These calculated values have been blurred a little, so none is exact.

The approximate r²SCAN+rVV10 with HSE06 band edges data give the conduction band offset ΔEc (positive if lower in GeS) for a vertical BiOBr/GeS heterostructure of monolayers as about -1.95 eV.
We consider the complex formed by a W-for-Hf substitution and an Y-for-Hf substitution in monoclinic HfO2, for which the approximate PBE0 association energy (W_Hf⁻¹ + Y_Hf⁻¹ → (W_Hf–Y_Hf)⁻², energy released on pairing) is -0.26 eV.
With exchange and correlation described by approximate r²SCAN, the 3D migration barrier for the Ga–vacancy pair moving on the In sublattice in cubic InP (F-43m, zinc-blende, -3 charge state) is 1.8 eV.
Density functional theory with approximate PBE0 puts the association energy (Ge_Al⁻¹ + Ge_Al⁺¹ → (Ge_Al–Ge_Al)⁰, energy released on pairing) for Ge on Al's site next to Ge on Al's site in alpha-Al2O3 (R-3c) at 0.7 eV.
